Values estimated by a neural network for known or invented materials.

ZrIr3–InAs (001) interface by ML-r2SCAN → interfacial energy σ 0.75 J/m2
Y3Rh2Sb3 (P3m1) by ML-r2SCAN → shear elastic modulus 41.7 GPa